Q: What does ML-DFT-r2SCAN give for Cs₄(NH₂)₂S (P4/mbm)?
A: The r2SCAN electronic dielectric constant is 3.23.

Q: What does ML-DFT-HSE06 give for CsAu(IO₃)₄ (C2)?
A: The ε_∞ is 3.59.

Q: What does ML-r2SCAN and PBEsol+U give for BaSnS₃ (P3m1)?
A: The ε_∞ is 7.60.

Task: estimate the ML-DFT-r2SCAN result for BaMg₃Sb₄S₈F₄ (P1).
Answer: r2SCAN electronic dielectric constant 5.84

Q: What does ML-DFT-r2SCAN give for K2Na3P3O10 (C2/c)?
A: The r2SCAN electronic dielectric constant is 2.26.

Task: estimate the ML-DFT-r2SCAN result for NaInGe₃WO₁₁ (P1̄).
Answer: r2SCAN electronic dielectric constant 3.51

Q: What does ML-DFT-HSE06 give for Cu₆SiAg₂Ge₃S₁₂ (P1)?
A: The ε_∞ is 6.98.

Task: estimate the ML-DFT-r2SCAN result for GaAsSe₃ (Cmc2₁).
Answer: r2SCAN electronic dielectric constant 11.3

Q: What does ML-DFT-r2SCAN give for In₃PTe₃ (P4̄2₁m)?
A: The ε_∞ is 9.7.

Q: What does ML-DFT-r2SCAN give for ScHS (P4₂mc)?
A: The ε_∞ is 9.4.

Q: What does ML-r2SCAN+U and HSE06 give for Ra₂CaCuCr₂F₁₄ (C2/c)?
A: The ε_∞ is 2.39.

Q: What does ML-DFT-HSE06 give for Sr₂P₂S₆ (P1̄)?
A: The ε_∞ is 4.44.